Cu2SiTe3 (Cc, #9), tin-for-silicon substitution / ML-r²SCAN+rVV10 with HSE06 band edges (remark: further charges may be stable) / acceptor ionization energy (-/0): 0.67 eV
IrNb9S20 (P-1), neutral Nb vacancy, Nb-rich / ML-r²SCAN+rVV10 / defect formation energy: 4.90 eV
Sc2Mg2InGa (P-6m2, #187) / ML-r²SCAN / predicted energy gap: 0.00 eV
amorphous Sc90Mg10 oxide / ML-r²SCAN+rVV10 (remark: a learned potential made the glass) / elastic modulus (E): 137 GPa
KNaSnF6 (P321, #150) / ML-r²SCAN / predicted energy gap: 6.48 eV
CoAl(110) on MgTiO3(10−14) (ilmenite structure) / ML-r²SCAN+rVV10 with HSE06 band edges / Schottky barrier Φn: 1.06 eV
β-Ta2N(10-10) grown on monoclinic zinc diarsenide (100) / ML-r²SCAN+rVV10 (remark: this method failed a lab check) / work of separation per unit area: 2.21 J m-2
Ti6GaPb (I-43d) / ML-r²SCAN / incompressibility: 110 GPa
BaNiP2O7 (C2, #5) / ML-PBEsol+U (remark: without LO-TO splitting) / top zone-centre optical mode: 1138 cm^-1
BaBiBS4 (C2/m, #12), (20-1) surface, from the bulk band edges / ML-r²SCAN / VBM depth below vacuum: 5.64 eV
cubic cadmium sulfide (110) on a rhombohedral lanthanum aluminate (0001) substrate / ML-r²SCAN+rVV10 with HSE06 band edges / valence-band offset (CdS minus LaAlO3): 1.64 eV
β-In0.25Ga1.75O3/β-AlGaO3 on β-Al1.25In0.5Ga0.25O3(010) / an ML model of a dielectric-dependent hybrid+SOC (remark: this method failed a lab check) / valence-band offset (β-In0.25Ga1.75O3 minus β-AlGaO3): -0.04 eV
Mo2Ga2C (P6_3/mmc, #194), neutral carbon vacancy, in the carbon-rich limit / ML-r²SCAN / defect formation energy: 0.85 eV
baddeleyite-structured zirconia(−111)–potassium(110) interface / ML-r²SCAN+rVV10 (remark: this method failed a lab check) / interface separation energy: 0.49 J m-2
TaPd2S2 in bilayer form / ML-r²SCAN+rVV10 (remark: this method failed a lab check) / separation energy per unit area: 0.409 J m-2
tetragonal lithium hydroxide (001) on a rhombohedral barium hexafluorogermanate (01-12) substrate / ML-r²SCAN+rVV10 with HSE06 band edges / valence-band offset (LiOH minus BaGeF6): 3.63 eV
amorphous As12S80Se8 / ML-r²SCAN+D3 (remark: a learned potential made the glass) / E_form: 0.03 eV atom⁻¹
Cs3Rb2Ca5Au5S15 (C2/m, #12) / ML-HSE / predicted energy gap: 1.96 eV
a-Fe–Co–In–Zr (49 at.% Fe, 26 at.% Co, 19 at.% In and 6 at.% Zr) / ML-r²SCAN (remark: a learned potential made the glass; the modulus is about 15% above a fully relaxed glass's) / elastic modulus (E): 107 GPa
NaLi3SiO4 (I4_1/a, #88), hydrogen interstitial, in the growth regime where the defect forms most readily / ML-r²SCAN with HSE06 band edges (remark: further charges may be stable) / formation energy ΔEf with the Fermi level at the center of the bandgap: 1.53 eV
Sr2AlSbO5 (P21/c) / ML-r²SCAN / effective mass of holes: 4.0 m_0
AuPd in contact with a-SiO2 / ML-r²SCAN (remark: a learned potential made the glass) / ideal work of separation with unrelaxed surfaces: 0.18 J m-2
RbBaUS4 (I4mm), (101) surface / an ML model of the study of adsorption in HSE06 (starting from r²SCAN's structures) / ΔE_ads(CH3) at the HSE06 level: 0.81 eV
MgZnNI (Pnma), (210) surface / ML-r²SCAN / E_surf: 0.57 J m-2